Surrogate-model predictions for real and hypothetical materials (not calculations)

Ge4FeBi2 (I4/mcm) | ML-r2SCAN | V/N: 22.2 A^3/atom
intermetallic Ca$_5$Cu$_2$ (C2/c) | ML-r2SCAN | V/N: 31.4 A^3/atom
Dy2Se2Te (Pnma) | ML-r²SCAN+rVV10 | V/N: 26.6 A^3/atom
ScBO$_2$Se (Cmc2$_1$) | ML-r²SCAN+rVV10 | V/N: 16.7 A^3/atom
cadmium zirconium nitride CdZr$_6$N$_4$ (Cmcm) | ML-r2SCAN | V/N: 14.9 A^3/atom
strontium gold lutetium selenide SrAuLuSe$_3$ (P2$_1$/c) | ML-r2SCAN | V/N: 25.3 A^3/atom
CoTcO4Cl (P-1) | ML-r²SCAN+U+rVV10 | V/N: 15.8 A^3/atom
CaPd3Yb2 (P6/mmm) | ML-r2SCAN | V/N: 21.8 A^3/atom